Surrogate-model predictions

At the estimated HSE06 level, Ta substituting for Zn adjacent to one Li atom in an interstitial position in wurtzite ZnO [P63mc] (remark: shallow levels aren't counted) shows a +3/+2 transition level relative to the CBM (downward) of 0.81 eV. According to surrogate HSE06, a complex of substitutional lithium on the hafnium sublattice and a lithium atom at an interstitial site in monoclinic HfO2 (remark: shallow levels aren't counted) has a +1/0 level relative to the VBM of 0.76 eV. At the estimated HSE06 level, a vacancy left by a missing Cd atom with Cu on the Cd sublattice as its nearest neighbour in cubic CdTe (remark: shallow levels aren't counted) shows a ε(-1/-2) referenced to the valence band edge of 0.86 eV. According to estimated HSE06, C on O's site next to Mn on Zr's site in monoclinic ZrO2 has a binding energy (positive if they attract) (C_O(+1) + Mn_Zr(-2) → C_O–Mn_Zr(-1)) of 1.56 eV. According to surrogate HSE06, one Y atom in place of a host Si atom with one C atom in place of a host Si atom as its nearest neighbour in hafnon, HfSiO4 has a binding energy of the neutral pair of 1.26 eV. At the estimated HSE06 level, Fe on Al's site next to interstitial Fe in wurtzite AlN shows an energy released by the reaction Fe_Al(0) + Fe_i(+1) → Fe_Al–Fe_i(+1) of 0.61 eV. At the ML-predicted HSE06 level, Nb replacing a Ga atom next to a Cr_i interstitial in wurtzite GaN [P63mc] shows an association energy for Nb_Ga(+2) + Cr_i(+1) → Nb_Ga–Cr_i(+3) of -0.62 eV. According to estimated HSE06, a Se atom occupying a C site beside substitutional B on the C sublattice in diamond (remark: shallow levels aren't counted) has a thermodynamic charge transition level (+1/0) from the valence band of 3.81 eV. At the ML-estimated HSE06 level, Ga on F's site next to Li on Ca's site in fluorite CaF2 shows an energy gain upon Ga_F(+2) + Li_Ca(-1) → Ga_F–Li_Ca(+1) of 2.46 eV. According to estimated r2SCAN, Re(i)(+1) in SiGe, ordered as zinc blende (the real alloy is random) has a diffusion barrier of 1.43 eV. According to estimated HSE06, In occupying one Si site and a single Ga atom replacing Si on neighbouring sites in β-Si3N4 has a binding energy of the complex formed via Ga_Si(-1) + In_Si(-1) → Ga_Si–In_Si(-2) of -0.73 eV. At the ML-predicted HSE06 level, germanium on the carbon site next to a rhenium atom occupying a silicon site in 4H-SiC shows a pair binding energy for a Fermi level at the valence band's top of 0.37 eV. At the ML-predicted HSE06 level, B on In's site next to C on In's site in bixbyite In2O3 (remark: shallow levels aren't counted) shows a (+2/+1) level measured from the valence band maximum of 0.86 eV. According to ML-HSE06, B on Ga's site next to Cu on Ga's site in beta-Ga2O3 [C2/m] (remark: shallow levels aren't counted) has a +2/+1 level, VBM-referenced of 0.31 eV. According to surrogate HSE06, a vacant Al site as a nearest neighbour of Ba occupying one Al site in sapphire (Al2O3) has a binding energy (positive if they attract) (Ba_Al(0) + v_Al(-1) → Ba_Al–v_Al(-1)) of 3.13 eV. At the estimated HSE06 level, the Zn vacancy next to a Be interstitial in InGaZnO4 [P2/m] (an ordered alloy) (remark: shallow levels aren't counted) shows a +2/+1 level, VBM-referenced of 0.22 eV.